Calculated results with some random noise added

compound  space group  system  theory  result
ferroelectric orthorhombic HfO2  -  (V_O + V_O) complex  approximate HSE06  binding energy (positive if they attract) (v_O(+2) + v_O(+2) → v_O–v_O(+4)) 0.03 eV
wurtzite AlN  P63mc  Sc on Al's site next to Sc on Al's site  approximate HSE06  binding energy (positive if they attract) (Fermi level at the valence band's top) -0.29 eV